Estimates, from a fitted model

Columns: ML-estimated band gap [electron volts]; ML-estimated atomic volume Ω [Å³]; ML-estimated formation enthalpy [eV/atom]; ML-estimated high-frequency dielectric constant
Ga2SnTe3 = 0.68 30.4 -0.43 12.7
CsSmHf2Te6 = 0.54 36.0 -1.24 8.6
Li2PdSeO5 = 2.21 11.72 -1.39 3.56
SbTeF = 1.31 25.2 -1.05 9.6
orthorhombic Li2ZnSe2 (space group Ibam) = 3.21 19.62 -1.21 4.96
Cs2Cd3(Bi4O7)4 = 2.65 17.77 -1.27 5.2
Sr2PrBr7 = 4.96 31.4 -2.40 3.59
Te2BiS1.84Se0.16I3 = 1.16 34.9 -0.17 8.6
Rb4EuI6 = 3.13 47.5 -1.75 2.95
CeSO = 2.15 18.22 -3.02 5.8
Na4La2MgGe2S8 = 2.80 22.8 -1.48 5.4
K2NiSb = 0.77 30.2 -0.37 6.7
tetragonal Ag2BaI4 (space group I-4) = 3.42 37.4 -1.09 4.39
Si(SO3)2 = 6.77 13.46 -1.77 2.79
GeAs2S6 = 2.45 24.7 -0.23 6.1
ZnAl2Te2Se2 = 2.75 27.0 -0.82 6.4